triclinic Al2Si2S5(SH)4 (P1) by ML-r2SCAN+rVV10 => vibrational free energy at 200 K 82 meV/atom
Pt2NiIn (I4/mmm) by ML-r2SCAN => minimum reflectance of the dip 53 %
CaF2(110) covered by BeO(10-10) by ML-r2SCAN+rVV10 => interfacial dipole shift 1.9 eV
Li3Sb(100) covered by CaTiO3(100) by ML-r2SCAN+rVV10 => interfacial dipole shift 0.9 eV